Estimates, from a fitted model

For each compound: ML-estimated melting point T_m [kelvin]; ML-estimated average volume per atom [Å³]; ML-estimated thermal conductivity [W/(m K)]; ML-estimated enthalpy of formation from the elements [eV/atom]; ML-estimated Debye temperature θ_D [K]
SbGe2 | 720, 24.1, 14.5, 0.00, 262
Tl6SBr4 | 650, 32.8, 0.325, -0.74, 100
Sr5N8 | 1200, 17.33, 2.96, -0.60, 339
CaAl2Ru2O8 | 1700, 11.40, 4.13, -2.38, 508
Dy3SI7 | 1100, 37.6, 0.61, -1.68, 128
Tb4Ni7Ge6 | 1600, 16.24, 15.4, -0.74, 337
Si3Ag2GeO9 | 1200, 12.48, 1.79, -2.29, 421
MgRu | 1500, 15.69, 39.5, -0.02, 359
YbIn4Rh2 | 1300, 20.0, 19.0, -0.59, 240
CuSnO3 | 1700, 11.75, 7.2, -1.44, 393
Ba0.35Sr0.65F2 | 1600, 17.43, 3.31, -4.20, 332
CaIrBr5 | 740, 30.3, 0.82, -1.17, 126
Gd6Au2Al (Immm, orthorhombic) | 1400, 27.0, 5.0, -0.55, 181
CaGe5O12Rb2 | 1400, 14.65, 2.00, -2.20, 397
K0.63Cs0.37Cl | 940, 34.3, 1.68, -2.28, 184
Na8PbO6 (R-3, rhombohedral) | 1200, 13.72, 3.49, -1.52, 402
Li3Ca4Mn2Re3O20 | 1400, 11.58, 1.87, -2.35, 423
NaPr3In6Pd3Au2 | 1200, 22.4, 15.2, -0.69, 193
Cs6AlCr4Br3Cl18 | 830, 29.4, 0.55, -1.82, 164
CaP | 1700, 24.3, 3.99, -1.23, 409
VCl5 | 320, 26.2, 1.28, -1.08, 169
ScNi13 | 1600, 11.57, 56, -0.15, 447
K1.86Cs0.14MoBr6 | 800, 31.5, 0.69, -1.33, 133
BiCu(PS3)2 | 860, 21.4, 1.17, -0.33, 233